Surrogate-model predictions

3C-CSi in #216, W diffusing interstitially, net charge 0
functional: ML-estimated HSE06
migration barrier: 2.25 eV

rhombohedral LiO<sub>3</sub>Ta in #161, Na diffusing interstitially, singly positive
functional: ML-predicted r2SCAN
migration barrier: 1.32 eV